Estimates for ideal, clean interfaces

| Formula | Theory | Remark | Result |
|---|---|---|---|
| P-62m Pd2Ge(10-10) on C2/m HgCdO2(100) | ML-predicted r²SCAN+rVV10 | this method failed a lab check: work of separation | work of separation (WoS) 1.83 J m-2 |
| Ce(111) on Mo2N(001) (anti-anatase structure) | ML-predicted r²SCAN+rVV10 | this method has passed no lab check, and failed one on pairs that react | interfacial cleavage energy 3.22 J m-2 |
| monoclinic strontium pyroborate (001)/orthorhombic perovskite gadolinium orthogallate (001) interface | ML-predicted r²SCAN+rVV10 | - | work of separation (WoS) 1.86 J m-2 |
| Cmcm ScSi(010) on P63mc BeO(10-10) | ML-predicted r²SCAN+rVV10 | this method failed a lab check: work of separation | work of separation (WoS) 0.84 J m-2 |
| trigonal zirconium disulfide (0001)/half-Heusler HoNiSb(110) interface | ML-predicted r²SCAN+rVV10 | - | work of separation (WoS) 1.13 J m-2 |
| Immm K2PtS2(001) on Fm-3m GeTe(111) | ML-predicted r²SCAN+rVV10 | - | work of separation (WoS) 0.33 J m-2 |
| cubic iridium(111)/rhombohedral nickel subsulfide (10-11) interface | ML-predicted r²SCAN+rVV10 | - | work of separation (WoS) 2.73 J m-2 |
| molybdenum(110)/sodium chloride (001) (rock salt type) interface | ML-predicted r²SCAN+rVV10 | this method failed a lab check: a work of adhesion's change between two substrates | interfacial cleavage energy 0.46 J m-2 |
| Pa-3 PdSb2(110) on Im-3 CoSb3(110) | ML-predicted r²SCAN+rVV10 | this method failed a lab check: work of separation | work of separation (WoS) 1.73 J m-2 |
| titanium disilicide (021) (Cmcm)/hexagonal Ta2GaC(0001) interface | ML-predicted r²SCAN+rVV10 | - | work of separation (WoS) 4.15 J m-2 |
| Im-3m Nb(110) on Im-3m W(110) | ML-predicted r²SCAN+rVV10 | - | work of separation (WoS) 5.53 J m-2 |
| P-62m TaN(11-20) on Fd-3m YPt2(111) | ML-predicted r²SCAN+rVV10 | - | work of separation (WoS) 2.87 J m-2 |